Predictions of a model fitted to DFT for real and hypothetical materials (not first-principles results).

Compound; Space group; Theory; Remark; Highest phonon wavenumber at q = 0 (without LO–TO splitting) [cm^-1]
Ba3Ti2F12; P4/mbm; ML-r2SCAN meta-GGA; without LO-TO splitting; 586
MgGeN2; Cm; ML-r2SCAN meta-GGA; without LO-TO splitting; 781
Zn3ScAlSe6; Pnma; ML-r2SCAN meta-GGA; without LO-TO splitting; 385
K4GdNp3SiO14; P3; ML-r2SCAN meta-GGA; without LO-TO splitting; 903
ordered Sn0.2Ge0.8Te; Cm; ML-r²SCAN+rVV10; without LO-TO splitting; 163
NiSrTa2O7; Immm; ML-r2SCAN meta-GGA; without LO-TO splitting; 887
Zr(TeO3)2; C2/m; ML-r²SCAN+U; without LO-TO splitting; 824
Hf2TiO6; P2; ML-r²SCAN+U; without LO-TO splitting; 795